Rough figures, taken from calculations and perturbed at random

α-quartz SiO2, Sn substituting for Si paired with a Zr_Si substitution / approximate HSE06 (remark: the host may rearrange around Sn_Si–Zr_Si(-1)) / 0/-1 charge-state transition energy above the VBM 6.13 eV
corundum (Al2O3), C_Al-N_O complex / approximate HSE06 / transition level above valence band (-2/-3) 7.35 eV